Task: estimate the ML-r2SCAN result for thallium in cobalt at 600 K.
Answer: grain boundary segregation free energy -0.93 eV

Task: estimate the ML-r2SCAN result for oxygen in aluminum at 400 K.
Answer: grain boundary segregation free energy -0.37 eV

Task: estimate the ML-r2SCAN result for potassium in platinum at 450 K.
Answer: grain boundary segregation free energy -1.35 eV

Q: What does ML-r2SCAN give for tantalum in ruthenium at 900 K?
A: The grain boundary segregation free energy is -0.25 eV.

Task: estimate the ML-r2SCAN result for Zn in Ta at 400 K.
Answer: grain boundary segregation free energy -0.77 eV

Q: What does ML-r2SCAN give for zinc in rhodium at 650 K?
A: The grain boundary segregation free energy is -0.24 eV.

Task: estimate the ML-r2SCAN result for Te in Cu at 400 K.
Answer: grain boundary segregation free energy -0.97 eV

Q: What does ML-r2SCAN give for zinc in nickel at 750 K?
A: The grain boundary segregation free energy is -0.17 eV.

Q: What does ML-r2SCAN give for iodine in gold at 550 K?
A: The grain boundary segregation free energy is -0.71 eV.

Q: What does ML-r2SCAN give for platinum in aluminum at 800 K?
A: The grain boundary segregation free energy is -0.56 eV.

Task: estimate the ML-r2SCAN result for antimony in copper at 650 K.
Answer: grain boundary segregation free energy -0.72 eV

Q: What does ML-r2SCAN give for boron in aluminum at 900 K?
A: The grain boundary segregation free energy is -0.75 eV.

Task: estimate the ML-r2SCAN result for La in Ru at 750 K.
Answer: grain boundary segregation free energy -1.59 eV

Q: What does ML-r2SCAN give for potassium in cobalt at 700 K?
A: The grain boundary segregation free energy is -1.86 eV.

Task: estimate the ML-r2SCAN result for thallium in copper at 700 K.
Answer: grain boundary segregation free energy -0.73 eV

Task: estimate the ML-r2SCAN result for chlorine in aluminum at 500 K.
Answer: grain boundary segregation free energy -1.42 eV

Q: What does ML-r2SCAN give for tantalum in titanium at 400 K?
A: The grain boundary segregation free energy is -0.20 eV.

Q: What does ML-r2SCAN give for sulfur in rhodium at 750 K?
A: The grain boundary segregation free energy is -1.54 eV.

Q: What does ML-r2SCAN give for oxygen in titanium at 750 K?
A: The grain boundary segregation free energy is -0.07 eV.

Task: estimate the ML-r2SCAN result for H in Ti at 500 K.
Answer: grain boundary segregation free energy 0.01 eV

Task: estimate the ML-r2SCAN result for arsenic in copper at 400 K.
Answer: grain boundary segregation free energy -0.64 eV

Q: What does ML-r2SCAN give for Al in Rh at 900 K?
A: The grain boundary segregation free energy is -0.16 eV.

Task: estimate the ML-r2SCAN result for phosphorus in ruthenium at 400 K.
Answer: grain boundary segregation free energy -1.43 eV

Task: estimate the ML-r2SCAN result for hydrogen in titanium at 450 K.
Answer: grain boundary segregation free energy 0.00 eV

Task: estimate the ML-r2SCAN result for zinc in platinum at 750 K.
Answer: grain boundary segregation free energy 0.02 eV

Task: estimate the ML-r2SCAN result for arsenic in titanium at 750 K.
Answer: grain boundary segregation free energy -0.46 eV

Q: What does ML-r2SCAN give for rhodium in copper at 650 K?
A: The grain boundary segregation free energy is -0.13 eV.

Q: What does ML-r2SCAN give for niobium in aluminum at 450 K?
A: The grain boundary segregation free energy is -0.39 eV.

Task: estimate the ML-r2SCAN result for lead in silver at 850 K.
Answer: grain boundary segregation free energy -0.28 eV

Task: estimate the ML-r2SCAN result for mercury in silver at 750 K.
Answer: grain boundary segregation free energy -0.13 eV

Q: What does ML-r2SCAN give for magnesium in iridium at 800 K?
A: The grain boundary segregation free energy is -0.39 eV.

Q: What does ML-r2SCAN give for zirconium in tantalum at 600 K?
A: The grain boundary segregation free energy is -0.53 eV.